These calculated values have been blurred a little, so none is exact

Compound, Space group, System, Theory, Remark, Result
diamond cubic Si, -, Sb at a Si site next to a Si interstitial, approximate HSE06, -, transition level above valence band (+3/+2) 0.03 eV
wurtzite GaN, P63mc, Be on Ga's site next to Be on Ga's site, approximate HSE06, the host may rearrange around Be_Ga–Be_Ga(+1), thermodynamic charge transition level (+1/-1) from the valence band 0.45 eV
monoclinic HfO2, P21/c, Lu_Hf-Si_Hf pair, approximate HSE06, the host may rearrange around Lu_Hf–Si_Hf(+1), location of ε(+1/0) above the valence band edge 0.55 eV
quartz (SiO2), P3221, complex of F at an interstitial site and one F atom in an interstitial position at nearest-neighbour separation, approximate HSE06, the host may rearrange around F_i–F_i(0), transition level above valence band (0/-2) 3.05 eV
4H-SiC, -, hydrogen atom at an interstitial site, approximate HSE06, -, transition level above valence band (+1/-1) 1.89 eV
monoclinic ZrO2, -, Y on the Zr sublattice and substitutional Y on the Zr site on neighbouring sites, approximate HSE06, the host may rearrange around Y_Zr–Y_Zr(+1), (+1/0) level measured from the valence band maximum 0.23 eV
sapphire (Al2O3), -, first-neighbour pair formed by the C-on-Al substitution and a single H interstitial, approximate HSE06, C_Al–H_i(-2) has rearranged away from the named sites, 0/-2 level relative to the VBM 6.13 eV
"crystalline InGaZnO4, with Ga and Zn ordered in rows", -, Zn on the Ga site, approximate HSE06, -, transition level above valence band (+1/0) 0.15 eV